Wherever a method is named below, the value is a machine-learned estimate of what it would give, not a calculation or measurement. Some random noise has been added.

In estimated HSE06, the defect binding energy (pair and separate parts all uncharged, positive means bound) associated with a monovacancy and a substitutional Y atom in adjacent positions in the Ge lattice is 3.00 eV.
The estimated HSE06 data give the trapping energy (energy released when the neutral cluster binds one more neutral interstitial) for a single Mo interstitial attached to a vacancy with one Zn on neighbouring lattice sites in silicon as 2.7 eV.
In the estimated HSE06 description of AlN (P63mc) with a single Co atom replacing Al sitting right next to one Au atom in place of a host Al atom, the defect binding energy (pair and separate parts all uncharged, positive means bound) is 1.6 eV.
[estimated r2SCAN] The interface segregation energy (lowest-energy interface site minus semiconductor bulk site) for one B atom in place of a host Si atom located at the Si(001)/amorphous ErLaO3 boundary (remark: an idealized interface; a learned potential made the glass) is -0.3 eV.
Estimated HSE06 predicts the defect binding energy (pair and separate parts all uncharged, positive means bound) for one W atom in an interstitial position directly beside vanadium occupying one In site in bixbyite In2O3 to be 1.68 eV.
Applied to an adsorbed Sc atom directly beside substitutional Sb on the Se site in monolayer WSe2, estimated HSE06 gives the binding energy (energy released when two neutral defects form a neutral pair) as 1.89 eV.
Our estimated HSE06 estimate of the defect-defect binding energy for the B_i defect and a single Hf interstitial in adjacent positions in the 4H-SiC lattice (remark: all defects neutral) is 2.1 eV.
Within estimated r2SCAN+rVV10, the relaxed work of separation (cost per unit area of detaching the film, with the impurity on the more favourable face) for a film of Ni(111) on Ti-ended Ti3AlC2(0001) (312 MAX structure) with F at a dose of 9.2e14 cm^-2 at the interface (remark: this method has passed no lab check, and failed one on pairs that react) comes to about 1.4 J/m2.
Estimated r2SCAN puts the interfacial dopant segregation energy for a single S atom replacing Si at the boundary between Si(110) and a film of Be (remark: an idealized interface) at about -2.3 eV.
